According to ML-r²SCAN, a neutral sulfur vacancy defect (VS) in Sc8P3Te4S in R-3m, rhombohedral (sulfur-rich environment) has a defect formation enthalpy ΔH_f of 4.89 eV.